Estimated by a model fitted to DFT

formula & functional & remark & interfacial work of separation [J/m^2] \\
\hline
orthorhombic MoP₂(010)/β-TeO₃(10-11) interface & ML-r²SCAN+rVV10 & this method failed a lab check: work of separation & 3.09 \\
cubic BeS(110)/cubic LuNiSb(110) interface & ML-r²SCAN+rVV10 & - & 0.9 \\
I4/m CsAgO(110) on I-42m Zr3GeO8(101) & ML-r²SCAN+rVV10 & - & 1.33 \\
Cd(0001) on VB(111) (CrB structure) & ML-r²SCAN+rVV10 & this method has passed no lab check, and failed one on pairs that react & 1.92 \\
C40 TaGe₂(0001)/fcc Pt(111) interface & ML-r²SCAN+rVV10 & - & 4.49 \\
In(101) on Sc-ended ScB2(11−21) (aluminium diboride structure) & ML-r²SCAN+rVV10 & this method has passed no lab check, and failed one on pairs that react & 1.8 \\
tetragonal HfSiS(001)/cubic SrMg(110) interface & ML-r²SCAN+rVV10 & - & 1.01 \\
P-43m Cu3VS4(110) on F-43m ZnS(110) & ML-r²SCAN+rVV10 & - & 0.86 \\
P6422 TaSi2(0001) on P4/nmm LaCuOS(102) & ML-r²SCAN+rVV10 & this method failed a lab check: work of separation & 1.68 \\
R-3m Ti5Al2C3(0001) on P6/mmm YGa2(10-11) & ML-r²SCAN+rVV10 & - & 3.13 \\
cubic Cu₃TaS₄(100)/rock-salt KI(100) interface & ML-r²SCAN+rVV10 & - & 0.51 \\
P-421c Pd4S(100) on I4/mmm Pt2Si(112) & ML-r²SCAN+rVV10 & - & 3.4 \\
fcc Ag(110)/cubic RuAl(100) interface & ML-r²SCAN+rVV10 & - & 2.91 \\
tetragonal Ti₅Te₄(110)/chalcopyrite CaGeN₂(110) interface & ML-r²SCAN+rVV10 & this method failed a lab check: work of separation & 0.91 \\
cubic SrHg(100)/orthorhombic Nb₅B₆(010) interface & ML-r²SCAN+rVV10 & - & 2.43 \\
bcc V(111)/hexagonal Ru₇B₃(0001) interface & ML-r²SCAN+rVV10 & - & 6.19 \\
orthorhombic SrSn(010)/hexagonal WSe₂(0001) interface & ML-r²SCAN+rVV10 & this method failed a lab check: work of separation & 0.66 \\
hexagonal Zr₅Si₃(10-10)/orthorhombic Sb₂Se₃(100) interface & ML-r²SCAN+rVV10 & this method failed a lab check: work of separation & 2.7 \\
cubic CaO(100)/monoclinic MgMoO₄(010) interface & ML-r²SCAN+rVV10 & - & 0.48 \\
loellingite FeAs₂(101)/zinc-blende ZnTe(100) interface & ML-r²SCAN+rVV10 & - & 1.04 \\
P63/mmc Zr2InN(10-10) on P-3m1 TiTe2(0001) & ML-r²SCAN+rVV10 & - & 1.09 \\
SiO₂(001) (P4₁2₁2)/scheelite-type ZrGeO₄(001) interface & ML-r²SCAN+rVV10 & - & 2.73 \\
hexagonal BaNiO₃(10-10)/trigonal BaSb₂O₆(11-20) interface & ML-r²SCAN+rVV10 & - & 0.72 \\
monoclinic Nb₂Se₃(10-1)/cubic ScNiBi(110) interface & ML-r²SCAN+rVV10 & this method failed a lab check: work of separation & 0.88 \\